The following values are all machine-learning estimates of the named functional's results, rather than calculations or measurements. Some random noise has been added.

The segregation energy (final minus initial energy as the dopant leaves the semiconductor interior for the best interface site) for one Be atom in place of a host Si atom sitting between the Mo3Si film and the Si(111) surface (remark: an idealized interface), according to ML-estimated r2SCAN, is -2.1 eV.
The ML-estimated r2SCAN best-site segregation energy (interface minus semiconductor interior) for the Mg-on-Si substitution at the interface of Tl on Si(001) (remark: an idealized interface) is -3.06 eV.
According to ML-estimated r2SCAN, the segregation energy per atom (most stable interface position minus a position inside the semiconductor) for C on the Ge sublattice placed at the amorphous TiZrO4-on-Ge(001) interface (remark: an idealized interface; a learned potential made the glass) equals -1.3 eV.
The ML-estimated r2SCAN value of the interface segregation energy (lowest-energy interface site minus semiconductor bulk site) for a single C interstitial in the interfacial region of VPt2/Si(110) (remark: an idealized interface) is about -2.2 eV.
Turning to an interface between Fe3Si (D03) and Si(111) containing a substitutional B atom (remark: an idealized interface), the ML-estimated r2SCAN minimum segregation energy (interface minus semiconductor interior, at the most favourable site) amounts to -0.4 eV.
The entry for an extra Cu atom between lattice sites at the interface of Ge(110) with an overlayer of ScGa3 (remark: an idealized interface) records the ML-estimated r2SCAN segregation energy (energy change on moving the dopant from inside the semiconductor to its most stable interface site) as -1.75 eV.
ML-estimated r2SCAN dopant segregation energy for one Al atom in an interstitial position placed at the Ti5Ge3-on-Ge(001) interface (remark: an idealized interface): -3.1 eV.
For the segregation energy per atom (most stable interface position minus a position inside the semiconductor) for substitutional Sb at the Si(111) face beneath a layer of ZrIr3 (relaxed from COD 1523584) (remark: an idealized interface), the ML-estimated r2SCAN value is -0.58 eV.
Estimated interface segregation energy (lowest-energy interface site minus semiconductor bulk site) for a single W interstitial at an interface site in the Ca5Ge3 (relaxed from COD 1525750)/Si(110) stack (remark: an idealized interface) (ML-estimated r2SCAN): -1.3 eV.
Applied to one P atom in place of a host Si atom at the interface of Si(110) with an overlayer of Er (hcp) (remark: an idealized interface), ML-estimated r2SCAN gives the segregation energy per atom (most stable interface position minus a position inside the semiconductor) as about -1.25 eV.
Evaluating the interfacial segregation energy (energy at the preferred interface site, taking the semiconductor interior as zero) for the Be-on-Si substitution at the interface of amorphous TaYO4 on Si(001) (remark: an idealized interface; a learned potential made the glass) with ML-estimated r2SCAN gives -1.53 eV.
